Surrogate-model predictions

the P6_3/mmc Sr(10-10)/Cmcm YSi(111) interface was studied in ML-estimated r2SCAN+rVV10, where its work of separation equals 1.2 J/m².
Within ML-estimated r2SCAN+rVV10, the P6_3/mmc ScTe(10-11)/P4/mmm NbRu(110) interface is found to have a work of separation of 2.9 J/m².
Within ML-estimated r2SCAN+rVV10, Pm-3m ZrRh3(111) on P6/mmm LaCu2(0001) is found to have a work of separation of 3.4 J/m².
Within ML-estimated r2SCAN+rVV10, the P4_2/mnm IrO2(100)/P-3m1 Mg3Sb2(0001) interface (remark: this method failed a lab check: work of separation) is found to have a work of separation of 1.9 J/m².
Within ML-estimated r2SCAN+rVV10, the Pm-3m VIr3(110)/F-43m ZnTe(110) interface (remark: this method failed a lab check: work of separation) is found to have a work of separation of 2.1 J/m².
the Pnma Nb2C(100)/P6_3/mmc WSe2(0001) interface was studied in ML-estimated r2SCAN+rVV10 (remark: this method failed a lab check: work of separation), where its work of separation equals 1.3 J/m².
Within ML-estimated r2SCAN+rVV10, Pmc21 AlGaN2(010) [wurtzite (10-10)] on R-3m RbDyO2(0001) is found to have a work of separation of 0.6 J/m².
Within ML-estimated r2SCAN+rVV10, the Immm Ti3B4(001)/Pm-3m YPd3(110) interface is found to have a work of separation of 3.7 J/m².
Cmm2 V2MoO8(010) on F-43m ZnSe(110) was studied in ML-estimated r2SCAN+rVV10, where its work of separation equals 0.7 J/m².
the Pbcm TlF(001)/R-3m NaRhO2(0001) interface was studied in ML-estimated r2SCAN+rVV10, where its work of separation equals 0.8 J/m².
Within ML-estimated r2SCAN+rVV10, the P-3m1 TiTe2(0001)/Pm-3m LaSn3(111) interface is found to have a work of separation of 0.7 J/m².
Within ML-estimated r2SCAN+rVV10, Fm-3m Al(100) on Cmcm ScGe2(001) is found to have a work of separation of 1.9 J/m².
the P-3m1 Ta2C(10-10)/P4_2/mnm SnO2(100) interface was studied in ML-estimated r2SCAN+rVV10 (remark: this method failed a lab check: work of separation), where its work of separation equals 5.5 J/m².
the Cmcm BaPdS2(110)/Pnma SrIn2O4(100) interface was studied in ML-estimated r2SCAN+rVV10, where its work of separation equals 1.1 J/m².
the Fm-3m Au(110)/Pm-3m TmAu(110) interface was studied in ML-estimated r2SCAN+rVV10, where its work of separation equals 3 J/m².
Within ML-estimated r2SCAN+rVV10, C2/m NbAs2(001) on Cmcm ScSi(010) is found to have a work of separation of 2.3 J/m².